Neural-network predictions (not first-principles results):

We ran ML-r²SCAN on amorphous In55Al45 oxide (remark: a learned potential made the glass) and found that its εs is 12.7. When melt-quenched amorphous SiBaAlON (29.3 at.% Si, 9.5 at.% Ba, 2.5 at.% Al, 32.9 at.% O and 25.9 at.% N) is calculated with ML-r²SCAN (remark: a learned potential made the glass), the εs is 9.3. We ran ML-r²SCAN on melt-quenched amorphous tantalum titanium barium oxide (Ta0.51Ti0.4Ba0.09O2.165) (remark: a learned potential made the glass) and found that its εs is 22.1. When melt-quenched amorphous MgAlON (43.9 at.% Mg, 9 at.% Al, 26.4 at.% O and 20.7 at.% N) is calculated with ML-r²SCAN (remark: a learned potential made the glass), the εs is 10.9.